Task: estimate the ML-HSE06 + SOC result for the MgSe₀.₀₆₂₅S₀.₉₃₇₅/InP₀.₈₁₂₅As₀.₁₈₇₅ heterojunction, coherently strained to (110)-oriented AlAs₀.₂₅Sb₀.₇₅ (remark: this method failed a lab check).
Answer: conduction band offset of InAs₀.₁₈₇₅P₀.₈₁₂₅ with respect to MgS₀.₉₃₇₅Se₀.₀₆₂₅ -0.87 eV

Task: estimate the ML-r2SCAN with HSE06 band edges result for a film of Bi on AlN (101̄0) (remark: this method failed a lab check).
Answer: ΦBn 2.77 eV

Task: estimate the ML-r2SCAN+rVV10 result for a La (001)/Y₂O₃ (110) (bixbyite structure) stack (remark: this method failed a lab check).
Answer: work of separation 1.38 J/m2

Task: estimate the ML-r2SCAN, with HSE06's ε∞ result for Na₆Tl₂MoO₆ (P2₁).
Answer: static relative permittivity 11.8

Q: What does ML-HSE06 + SOC give for the Cd₀.₂₅Mg₀.₇₅Se₀.₆₈₇₅Te₀.₃₁₂₅/Mg₀.₇₅Hg₀.₂₅Se heterojunction, coherently strained to (110)-oriented MgS₀.₆₂₅Se₀.₃₇₅ (remark: this method failed a lab check)?
A: The valence band offset of Cd₀.₂₅Mg₀.₇₅Se₀.₆₈₇₅Te₀.₃₁₂₅ with respect to Hg₀.₂₅Mg₀.₇₅Se is 0.47 eV.

Task: estimate the ML-r2SCAN+rVV10 result for the (221) surface of Sb3As2H12NCl18 (C2/c).
Answer: specific surface energy 0.16 J/m2

Task: estimate the ML-r2SCAN+rVV10 with HSE06 band edges result for a cubic SrHg (100) contact on monoclinic La₂SiO₅ (010) (remark: this method failed a lab check).
Answer: ΦBn 1.55 eV

Task: estimate the ML-r2SCAN+rVV10 result for a-In-Mg-Zn-Sn-O (cation ratio In:Mg:Zn:Sn = 42:25:23:10) (remark: a learned potential made the glass).
Answer: Young's modulus (Y) 112 GPa

Q: What does ML-r2SCAN+rVV10 with HSE06 band edges give for a cubic TmAu (111) contact on trigonal Pr₂O₂Se (0001) (remark: this method failed a lab check; 4f levels left out)?
A: The ΦBn is 0.61 eV.

Task: estimate the ML-HSE06 + SOC result for InAs/Cd0.375Mg0.625Se on InP(001) (remark: this method failed a lab check).
Answer: conduction band offset of Cd₀.₃₇₅Mg₀.₆₂₅Se with respect to InAs 0.79 eV

Task: estimate the ML-r2SCAN result for a-Ga₃₁.₉Y₁₅O₁₈.₆N₃₄.₅ (remark: a learned potential made the glass).
Answer: static dielectric constant 16.4

Task: estimate the ML-r2SCAN result for RbLi3S2 (C2/m).
Answer: optical dielectric constant calculated with r2SCAN 3.42